* HfMo/a-HfO2, with 7 O/nm² at the interface: ML-r2SCAN (remark: a learned potential made the glass; this method failed a lab check) effective work function 3.74 eV
* crystalline Zn3Ni on amorphous Al2O3 with 4.5 O/nm² between them: ML-r2SCAN (remark: a learned potential made the glass; this method failed a lab check) effective work function 5.06 eV
* Po5H9N2O8Tm [C222_1]: ML-r²SCAN and r²SCAN+rVV10 static dielectric constant 15.6
* (ZnO)0.62(SnO2)0.27(ZrO2)0.11 glass: ML-r2SCAN (remark: a learned potential made the glass) static dielectric constant 15.4
* amorphous Zr90Cr10 oxide: ML-r²SCAN+rVV10 (remark: a learned potential made the glass) density 5.43 g/cm³
* amorphous Y0.45Si0.4Ti0.08Al0.07O1.74: ML-HSE06 (remark: a learned potential made the glass) predicted gap with tail states 4.86 eV
* Sn2Au6Ge [C2/m]: ML-r2SCAN predicted band gap 0.00 eV
* PbTiO3 (PTO) [I4/m], nitrogen on the oxygen site, in the growth that favours it most: ML-r²SCAN with HSE06 band edges (remark: further charges may be stable) formation energy with Fermi level in mid gap 2.69 eV
* MnSiF6 [P321]: ML-r2SCAN bulk modulus 38.7 GPa
* PdSb2 on ZnSe(110): ML-r2SCAN interface energy 0.98 J/m²
* Cr2AlAg2S6 [C2/m]: ML-r2SCAN formation energy -0.79 eV/atom
* LaSe (lanthanum monoselenide) [Fm-3m], (100) surface plane: ML-BEEF-vdW, on RPBE's structures adsorption energy of O by BEEF-vdW -1.19 eV
* Sn4Ag3 [C2/m]: ML-r2SCAN shear modulus 16.6 GPa
* AuAg2SbO4 [I-42m]: ML-HSE06 predicted band gap 0.36 eV
* Sr8Ta3NbRh4O24 [P-1], at 300 K: ML-r2SCAN isotopically pure lattice thermal conductivity 3.6 W/(m K)
* TaNbN [P4/nmm]: ML-r2SCAN phonon-limited resistivity at 300 K 20.9 μΩ cm